Machine-learning estimates (not simulated directly).

| formula | space group | case | functional | remark | result |
|---|---|---|---|---|---|
| AuNi4Se8 | C2/m, #12 | (101)-oriented surface | ML-DFT-r2SCAN | - | specific surface energy 0.3 J m⁻² |
| alpha-Mg3Sb2 | - | C substituting for Sb (CSb), in the growth limit that most favours this defect | ML-r2SCAN+rVV10 with HSE06 band edges | further charges may be stable | formation energy with the Fermi level at midgap 1.7 eV |
| AlP/AlP1−xSbx (x = 0.3125) heterojunction (substrate: Ge(110)) | - | - | ML-HSE06 + spin-orbit coupling | this method failed a lab check | CBO (AlP0.6875Sb0.3125 − AlP) 0.1 eV |
| glassy Se-Ga-As-Sb (20 at.% Ga, 15 at.% As and 7 at.% Sb, balance Se) | - | - | ML-DFT-r2SCAN | a learned potential made the glass | total dielectric constant (electronic + ionic) 15 |